Surrogate-model predictions

Compound	Space group	Case	Method	Remark	Result
AlN	P63mc	Mn_int, q = +2, wurtzite	surrogate r2SCAN	-	kinetic barrier to long-range diffusion 2.06 eV
LaAlO3	R-3c	+3 state of Cr_int, rhombohedral	ML-HSE06	-	energy barrier for diffusion (excluding formation) 1.89 eV
Hf0.5Zr0.5O2 in hafnia's polar orthorhombic form, with Hf and Zr in alternate (001) planes	-	complex of a chromium atom at an interstitial site and a fluorine interstitial	surrogate HSE06	-	binding energy (positive if they attract) (Fermi level at mid-gap) 0.68 eV
monoclinic HfO2	P21/c	nearest-neighbour pair of Te occupying one O site and Lu substituting for Hf	ML-estimated HSE06	shallow levels aren't counted	+1/-1 ionization level above the VBM 2.3 eV
α-Al2O3	-	Sn substituting for Al beside a Mo atom occupying an Al site	ML-estimated HSE06	-	binding energy associated with Mo_Al(-2) + Sn_Al(-1) → Mo_Al–Sn_Al(-3) 0.16 eV
SiC	-	Y_C + V_C complex, q = +3, 4H	ML-HSE06	-	energy barrier for diffusion (excluding formation) 5.08 eV
monoclinic ZrO2	-	Mn on Zr's site next to interstitial N	surrogate HSE06	shallow levels aren't counted	thermodynamic +4/+3 level above the valence band 0.59 eV
zinc-blende ZnTe	-	nearest-neighbour configuration of one Cu atom in an interstitial position and a single W atom replacing Zn	ML-estimated HSE06	shallow levels aren't counted	thermodynamic 0/-1 level above the valence band 2.13 eV
ZrSiO4	I41/amd	calcium in place of one silicon atom paired with the zirconium vacancy	ML-HSE06	shallow levels aren't counted	-4/-6 level relative to the VBM 3.28 eV
α-quartz SiO2	-	N substituting for O and the Ga-on-O substitution on neighbouring sites	ML-estimated HSE06	-	Fermi-level-dependent binding energy at mid-gap 2.68 eV
zinc-blende InP	-	complex of Hf at an In site and P substituting for In	estimated HSE06	-	binding energy (positive if they attract) (Hf_In(+1) + P_In(+1) → Hf_In–P_In(+2)) -0.17 eV
alpha-GaN	-	nearest-neighbor pair of a Co_i interstitial and a Si_Ga substitution	ML-predicted HSE06	shallow levels aren't counted	location of ε(+2/0) above the valence band edge 3.19 eV
hafnon, HfSiO4	-	complex of an O_Si substitution and Zr replacing a Si atom	ML-predicted HSE06	-	binding energy for O_Si(-4) + Zr_Si(0) → O_Si–Zr_Si(-4) 1 eV
GaP	-	Re_Ga + V_Ga complex, q = -1, zinc-blende	ML-predicted r2SCAN	-	rate-limiting migration barrier 2.53 eV
germanium	-	As on Ge's site next to interstitial Mn	estimated HSE06	-	binding energy (positive if they attract) (As_Ge(+1) + Mn_i(+1) → As_Ge–Mn_i(+2)) -0.15 eV
wurtzite ZnO	-	P in place of one Zn atom next to interstitial N	estimated HSE06	-	binding energy of the pair in charge state +2 2.62 eV